Crystal & Space group & Case & Theory & Remark & Result \\
\hline
BaGd$_{2}$PdO$_{5}$ & P4/mbm, No. 127 & native O interstitial & ML-r²SCAN with HSE06 band edges & further charges may be stable & (-/0) CTL above the VBM 1.73 eV \\
CaMgAg & Pmn2$_{1}$, No. 31 & - & ML-r2SCAN & - & intrinsic resistivity at 300 K 12.6 uOhm cm \\